Estimated by a model fitted to DFT

surrogate r²SCAN+rVV10 gives NiSi(011) covered by Ni(001) (remark: this method has passed no lab check, and failed one on pairs that react) a reversible work per unit area to separate the interface into two free surfaces of 4.07 J/m^2.
surrogate r²SCAN+rVV10 gives the V₃S(110)/Ta₂Se(001) interface a work per unit area to separate the interface into two free surfaces of 1.21 J/m^2.
surrogate r²SCAN+rVV10 gives the Mo₃Al₂C(110)/NaYS₂(0001) interface (remark: this method failed a lab check: work of separation) a work per unit area to separate the interface into two free surfaces of 0.96 J/m^2.
surrogate r²SCAN+rVV10 predicts that Fe(110) on CaMoO4(112) (scheelite structure) (remark: this method failed a lab check: a work of adhesion's change between two substrates) has a reversible work per unit area to separate the interface into two free surfaces of 1.06 J/m^2.